Predictions of a model fitted to DFT

We ran ML-r2SCAN with HSE06 band edges on a sulfur interstitial (Sᵢ) in PbGa₄S₇ (Pc, no. 7) (remark: further charges may be stable) and found that its E(0/-1) - E_VBM is 2.19 eV.
We ran ML-DD-RSH-CAM on a silicon interstitial (Siᵢ) in Sr₂SiSe₄ (Pnma, no. 62) (remark: further charges may be stable) and found that its E(0/-1) - E_VBM is 2.98 eV.
We ran ML-r2SCAN with HSE06 band edges on ruthenium substituting for titanium (Ru_Ti) in Ti₃GeO₈ (C222, no. 21) (remark: further charges may be stable) and found that its E(0/-1) - E_VBM is 3.09 eV.
We ran ML-r2SCAN with HSE06 band edges on magnesium substituting for scandium (Mg_Sc) in ScYO₂Se (P2₁/m, no. 11) (remark: further charges may be stable) and found that its E(0/-1) - E_VBM is 0.28 eV.
When tin substituting for bismuth (Sn_Bi) in Bi₃TeO₉B (P6₃, no. 173) is calculated with ML-r2SCAN with HSE06 band edges (remark: further charges may be stable), the E(0/-1) - E_VBM is 2.16 eV.
We ran ML-HSE06 on niobium substituting for tungsten (Nb_W) in WCo₂S₄ (I4̄2m, no. 121) (remark: further charges may be stable) and found that its E(0/-1) - E_VBM is 0.47 eV.
When Li on Ca's site in Ca12Tl10Sn8Te25 (P21/c) is calculated with ML-DD-RSH-CAM (remark: further charges may be stable), the E(0/-1) - E_VBM is 0.00 eV.
When O on P's site in ZnP2 (P21/c) is calculated with ML-r2SCAN with HSE06 band edges (remark: further charges may be stable), the E(0/-1) - E_VBM is 0.90 eV.
When a gallium antisite on the phosphorus site (Ga_P) in GaP (F4̄3m, no. 216) is calculated with ML-HSE06 (remark: further charges may be stable), the E(0/-1) - E_VBM is 0.88 eV.
We ran ML-r2SCAN with HSE06 band edges on a missing tin atom (v_Sn) in SnZr₇O₁₆ (P1̄, no. 2) (remark: further charges may be stable) and found that its E(0/-1) - E_VBM is 1.53 eV.
We ran ML-r2SCAN with HSE06 band edges on nitrogen substituting for oxygen (N_O) in AlSiO₃ (P3̄1m, no. 162) (remark: further charges may be stable) and found that its E(0/-1) - E_VBM is 2.34 eV.
When Cd vacancy in KCdAlTe3 (I-4) is calculated with ML-r2SCAN with HSE06 band edges (remark: further charges may be stable), the E(0/-1) - E_VBM is 0.63 eV.
We ran ML-HSE06 on a missing selenium atom (v_Se) in InZn₂NaSe₄ (I4̄2m, no. 121) (remark: further charges may be stable) and found that its E(0/-1) - E_VBM is 2.26 eV.
When chlorine substituting for sulfur (Cl_S) in Mg₃Si₃GeS₅ (R3̄m, no. 166) is calculated with ML-HSE06 (remark: further charges may be stable), the E(0/-1) - E_VBM is 1.21 eV.
When the hydrogen interstitial (Hᵢ) in scheelite-type ReKO₄ is calculated with ML-r2SCAN with HSE06 band edges (remark: further charges may be stable), the E(0/-1) - E_VBM is 4.87 eV.
We ran ML-DD-RSH-CAM on a sodium antisite on the calcium site (Na_Ca) in VCaNaO₄ (I4̄, no. 82) (remark: further charges may be stable) and found that its E(0/-1) - E_VBM is 2.64 eV.
When an arsenic interstitial (Asᵢ) in AlGaAs₂ (Pmc2₁, no. 26) is calculated with ML-r2SCAN with HSE06 band edges (remark: further charges may be stable), the E(0/-1) - E_VBM is 0.95 eV.
When indium substituting for antimony (In_Sb) in AlSb (F4̄3m, no. 216) is calculated with ML-r2SCAN+rVV10 with HSE06 band edges (remark: further charges may be stable), the E(0/-1) - E_VBM is 0.52 eV.
We ran ML-DD-RSH-CAM on fluorine substituting for oxygen (F_O) in scheelite-type CaSeO₄ (remark: further charges may be stable) and found that its E(0/-1) - E_VBM is 4.44 eV.
When a missing sulfur atom (v_S) in SrBaGeS₄ (P2₁/m, no. 11) is calculated with ML-r2SCAN+rVV10 with HSE06 band edges (remark: further charges may be stable), the E(0/-1) - E_VBM is 2.93 eV.
We ran ML-r2SCAN with HSE06 band edges on tellurium substituting for arsenic (Te_As) in Zn₂Sr₂As₃ (C2/m, no. 12) (remark: further charges may be stable) and found that its E(0/-1) - E_VBM is 0.64 eV.
When cobalt substituting for strontium (Co_Sr) in Mn₂SrSb₂ (P3̄m1, no. 164) is calculated with ML-r2SCAN with HSE06 band edges (remark: further charges may be stable), the E(0/-1) - E_VBM is 0.50 eV.
When magnesium substituting for aluminum (Mg_Al) in Al₂S₃ (C2/m, no. 12) is calculated with ML-r2SCAN with HSE06 band edges (remark: further charges may be stable), the E(0/-1) - E_VBM is 0.45 eV.
We ran ML-HSE06 on V on Ti's site in CdTiAsP (I212121) (remark: further charges may be stable) and found that its E(0/-1) - E_VBM is 0.62 eV.
We ran ML-PBE0 on nitrogen substituting for oxygen (N_O) in La₂O₃ (P3̄m1, no. 164) (remark: further charges may be stable) and found that its E(0/-1) - E_VBM is 2.50 eV.
When Cl vacancy in CdNb2Cl4 (Pbcm) is calculated with ML-r2SCAN with HSE06 band edges (remark: further charges may be stable), the E(0/-1) - E_VBM is 0.84 eV.
When silicon substituting for nitrogen (Si_N) in Be₂ZnN₂ (Cmc2₁, no. 36) is calculated with ML-r2SCAN with HSE06 band edges (remark: further charges may be stable), the E(0/-1) - E_VBM is 1.91 eV.
When a missing zinc atom (v_Zn) in ZnHgCu₄Si₂S₈ (P4̄2m, no. 111) is calculated with ML-r2SCAN+rVV10 with HSE06 band edges (remark: further charges may be stable), the E(0/-1) - E_VBM is 0.08 eV.
When an aluminum antisite on the tin site (Al_Sn) in SnAlCuSe₄ (I4̄, no. 82) is calculated with ML-r2SCAN+rVV10 with HSE06 band edges (remark: further charges may be stable), the E(0/-1) - E_VBM is 0.13 eV.
We ran ML-HSE06 on interstitial La in La2W3O12 (Pbcn) (remark: further charges may be stable) and found that its E(0/-1) - E_VBM is 5.71 eV.
We ran ML-r2SCAN with HSE06 band edges on zinc substituting for lanthanum (Zn_La) in La₂Se₃ (C2/m, no. 12) (remark: further charges may be stable) and found that its E(0/-1) - E_VBM is 0.49 eV.
We ran ML-r2SCAN+rVV10 with HSE06 band edges on a missing sulfur atom (v_S) in SnNd₂S₅ (Pbam, no. 55) (remark: further charges may be stable; 4f levels left out) and found that its E(0/-1) - E_VBM is 0.75 eV.